62.1HfO2–13Y2O3–24.9ZrO2 glass (mol%) by ML-r2SCAN (remark: a learned potential made the glass) → static dielectric constant 20
TiZr3In2C2 [P3m1] by ML-r2SCAN → resistivity at 300 K 17 μΩ cm
31.7Y2O3–27Al2O3–41.3SiO2 glass (mol%) by ML-r2SCAN (remark: a learned potential made the glass) → estimated gap with tail states 4.5 eV
ordered Si1.5Sn1.5HgSbP [No. 5] by ML-r²SCAN+rVV10 → estimated band gap 0.1 eV
amorphous Si59Co41 oxide by ML-r²SCAN+rVV10 (remark: a learned potential made the glass) → formation energy -2.6 eV/atom
BaMgZnBi2 [P3m1] by ML-r²SCAN+rVV10 → shear modulus 22 GPa
amorphous Fe61P17Co13Ni9 by ML-r2SCAN (remark: a learned potential made the glass) → density 7.5 g/cm³
Ti62B17Si21 glass by ML-r2SCAN (remark: a learned potential made the glass) → density 4.4 g/cm³